Estimated by a model fitted to DFT

Pm-3n W(111) on Pm-3n Nb3Au(111) by surrogate r²SCAN+rVV10 → separation work 6.08 J/m2
hexagonal MoN(10-10)/CsCl-type NdCd(110) stack by surrogate r²SCAN+rVV10 → separation work 3 J/m2
fcc Ni(100)/tetragonal PbF4(001) stack by surrogate r²SCAN+rVV10 (remark: this method failed a lab check: work of separation) → separation work 2.64 J/m2
bcc Li(100)/monoclinic HfZrO4(001) [ferroelectric hafnia (100)] stack by surrogate r²SCAN+rVV10 (remark: this method failed a lab check: work of separation) → separation work 1.73 J/m2